Estimates, from a fitted model

CuBiSeN possesses an ML-estimated room-temperature thermal conductivity of 3.53 W m⁻¹ K⁻¹.